Estimates, from a fitted model

For each compound: ML-estimated formation enthalpy per atom [eV per atom]; ML-estimated atomic volume [Å^3]; ML-estimated modulus of compression [GPa]; ML-estimated Hill shear modulus [GPa]
Ce0.86Nd0.14O1.875: -3.8 13.70 190 79
LuOF: -4.2 12.65 150 75
Cu2Ta3: -0.01 15.61 190 78
RbBrO2F2: -1.2 18.51 15 8.0
Ce3Rb9Sb2Se12: -1.5 34.7 23 11
Sn3Li6Sr6B2N10: -0.79 15.27 61 35
VNbO5 (Pnma, No. 62): -2.6 16.09 80 41
AlS: -1.2 20.9 32 21
Ir5Eu3: -0.52 18.93 150 53
RuMn2: -0.10 13.03 170 90
BiFe2Na2F11: -2.6 13.55 49 23
P2S3: -0.25 23.1 14 11
FeAl2Ge: -0.25 14.56 120 63
MnI: -0.51 29.2 22 11
HfH4: -0.32 7.50 100 59
YGdP2O8: -3.4 12.14 140 60
La5Pt3: -1.0 27.8 62 18
TiK2O3: -2.7 16.61 53 24
TePb2: -0.21 33.2 37 16
Mo3Sc2: -0.09 18.09 150 53
Pd2Gd: -0.9 18.41 120 43
TlTeAu: -0.19 27.6 34 14
Co1.73V1.27O4: -2.0 10.50 160 53
Li12.315As4.105Si4: -0.53 16.90 36 29
Nd3AlO6 (P-1): -3.7 14.53 140 60
Zn2N6: 0.43 14.23 28 15
Cu2S5: -0.11 18.21 52 24
Hf0.92Ti0.08Al3: -0.39 17.01 110 80
CdSbCoF: -0.9 17.19 79 32
Sb3Pt5: -0.40 18.45 160 34
SN3: 0.68 14.93 11 6.5
MoBeO4: -2.3 13.70 45 27